Estimates, from a fitted model

# ML-estimated volume per atom [Å³ per atom]; ML-estimated compression modulus [gigapascals]; ML-estimated Debye temperature Θ_D [kelvin]; ML-estimated Young modulus [GPa]; ML-estimated highest phonon frequency [cm⁻¹]
SrZnBi2 is 29.6 39.8 168 56 153
BaBHO3 is 12.36 54 317 61 2548
BiBrF8 is 16.02 17.3 175 23.0 668
Ru2AgSn is 15.82 185 302 189 231
Cs4CuAs2Cl12 is 30.1 13.9 149 17.8 351
monoclinic C2F4O3V [No. 15] is 12.42 20.4 331 39.9 1645
Rb2Ga2Si3O10 is 14.99 53 412 83 1091
orthorhombic Ce5Mg4 [No. 62] is 31.1 30.0 188 41.4 221
tetragonal ZnCdP4Se4C4 [No. 82] is 23.0 16.1 172 22.1 1392
Sc0.8V0.2N0.86O0.13 is 11.33 188 680 298 697
K3Ti2 is 45.0 9.8 144 9.4 248
monoclinic KYP2Se7 [No. 14] is 27.4 20.7 176 27.8 459
Bi2P2AuO is 21.9 55 168 54 546
SnH3CaCl3 is 19.71 20.5 222 26.7 1523
TlCuH3 is 12.61 27.8 191 36.6 1616
Zn2P2H10CBr2O11 is 11.19 29.4 318 36.7 3316
Cu0.06Ru0.94 is 13.58 302 523 429 267
Ta3I8 is 33.6 19.2 121 29.2 224
Ba3Al2Fe6H6O18 is 11.59 88 418 110 1747
KGe3Os3 is 18.68 110 243 126 334
HfSrGe3O9 is 14.35 106 406 118 925
YbGeAu0.8Zn0.2 is 20.2 88 198 80 224
Na2Co3As4O12F4 is 12.57 62 383 77 937
Se3Br2 is 30.5 11.7 130 16.4 275
KFeC6Br3O3 is 22.1 12.6 181 16.2 1952
Cu6GePS8 is 17.85 85 332 84 495
Cd2CuHgGeO6 is 13.48 109 286 87 797
Mg3BeAl8O15.2S0.8 is 9.79 187 848 270 863
Fe4SbPtO9 is 10.92 195 473 194 727
BrCaO6Se2Sm is 16.77 49.1 283 64 806
orthorhombic BaVSi4H8O15 [No. 62] is 10.69 53 473 84 2455
Al6Au is 17.12 96 371 113 343